Estimates, from a fitted model

For each compound: ML-estimated band gap [eV]; ML-estimated fusion temperature [K]; ML-estimated Debye characteristic temperature [K]; ML-estimated enthalpy of formation from the elements [eV/at.]
HS2.95O0.05N 2.42 360 209 0.14
B3N 3.00 2000 1212 -0.51
trigonal GeS1.95Se0.05 (P-3m1, #164) 3.20 1000 233 -0.43
EuLiPSe1.2S2.8 2.34 1100 235 -1.28
K2PdS2 1.72 1100 258 -1.07
AsRuSe 0.99 1500 429 -0.49
LuTeBr 2.29 1500 156 -1.72
hexagonal GeTe0.12Se1.88 (P6_3/mmc, #194) 1.82 840 172 -0.31
NaIn0.96Fe0.04O2 3.29 1800 454 -1.90
MgAlPSe 2.95 1900 359 -1.08
La2Ce0.2Sn1.8O7 4.19 2200 465 -2.99
Cu1.95Zn1.1Sn0.96Se3.9Cr0.1 1.09 1100 246 -0.48
AlP2.94As0.06N3Br3Cl6 3.79 410 165 -0.81
Ho2ZnB8TeO18 4.66 1300 510 -2.72
Bi0.46Sb1.54Se2.61S0.39 0.97 860 180 -0.26
AlC0.0003N0.9997 6.12 3000 971 -1.64
ErTa0.3P0.7S4 2.33 1400 253 -1.28
C3H10IP 4.94 340 202 -0.16
Ca4RhO6 1.21 1900 449 -2.67
PrCdPO 1.99 1800 322 -1.94
K4Be0.06Hg0.94P2 1.45 930 181 -0.48
Se0.8Te0.2 1.44 570 157 -0.01
SrLi4La2O6 5.21 1700 460 -2.89
KBiCr2O8 1.97 1000 277 -1.71
SrSb4S7 1.50 950 223 -0.63
AlSb2Te2FCl4 2.01 570 154 -1.15
Ge0.69Cd0.31N2 3.09 1200 587 0.19
HoCr0.2Sc0.8O3 3.86 2500 509 -3.78
Cs0.9Rb0.1GeB3O7 5.70 1200 417 -2.49
Pr2Be2TiO7 3.67 1900 529 -3.46
Y0.04Gd1.96Si2O7 6.61 2000 454 -3.55
K0.9Rb0.1Dy2Cl7 6.03 920 193 -2.55